Neural-network predictions for materials that may not exist

ML-DFT (r2SCAN) gives orthorhombic lithium lanthanum bismuth oxide (Li₁₂La₂Bi₄O₁₅) in No. 44 a shear modulus of 38.5 GPa.

ML-r2SCAN+rVV10 gives amorphous Sn-Hf-In-P-O (cation ratio Sn:Hf:In:P = 60:19:14:7) (remark: a learned potential made the glass) a Young's modulus of 121 GPa.